* Be3IrO6 [R-3, No. 148], V_Ir[0] defect, Ir-rich chemical potentials: ML-DFT-r2SCAN defect formation energy 8.25 eV
* FeSi2Ti [Immm, No. 71], V_Si[0] defect, Si-rich chemical potentials: ML-DFT-r2SCAN defect formation energy 1.97 eV
* GeO2Se2Ti [P-1, No. 2], V_O[0] defect, O-rich chemical potentials: ML-DFT-r2SCAN defect formation energy 4.00 eV
* B2Cu8In2Li2O8S3 [I-4, No. 82], V_In[0] defect, In-rich chemical potentials: ML-DFT-r2SCAN defect formation energy 2.09 eV
* BiLi4O6Tl [C2, No. 5], V_Li[0] defect, Li-rich chemical potentials: ML-DFT-r2SCAN defect formation energy 4.53 eV
* Co5FeIn2N2 [I4/mmm, No. 139], V_N[0] defect, N-rich chemical potentials: ML-DFT-r2SCAN defect formation energy 0.49 eV
* IrNiSc [Imma, No. 74], V_Ir[0] defect, Ir-rich chemical potentials: ML-DFT-r2SCAN defect formation energy 2.47 eV
* GaO3Y [P6_3cm, No. 185], V_O[0] defect, O-rich chemical potentials: ML-DFT-r2SCAN defect formation energy 4.97 eV
* BiCuTe [P2_13, No. 198], V_Te[0] defect, Te-rich chemical potentials: ML-r2SCAN+rVV10 defect formation energy 1.67 eV
* Ga5Mg3Sr2 [Ibam, No. 72], V_Sr[0] defect, Sr-rich chemical potentials: ML-DFT-r2SCAN defect formation energy 3.15 eV
* CeK3Np3S8 [R-3m, No. 166], V_S[0] defect, S-rich chemical potentials: ML-DFT-r2SCAN defect formation energy 4.36 eV
* GaLi4Se3 [C2/m, No. 12], V_Se[0] defect, Se-rich chemical potentials: ML-r2SCAN+rVV10 defect formation energy 2.91 eV
* SrAl4Zn6In [Pma2], neutral Zn vacancy, Zn-rich: ML-DFT-r2SCAN defect formation energy 0.12 eV
* InN2Ti [P4/nmm, No. 129], V_In[0] defect, In-rich chemical potentials: ML-DFT-r2SCAN defect formation energy -0.53 eV
* gallium [Fm-3m, No. 225], V_Ga[0] defect, Ga-rich chemical potentials: ML-DFT-r2SCAN defect formation energy 0.08 eV
* Al2Cs2O10Si3 [Fdd2, No. 43], V_Si[0] defect, Si-rich chemical potentials: ML-DFT-r2SCAN defect formation energy 13.34 eV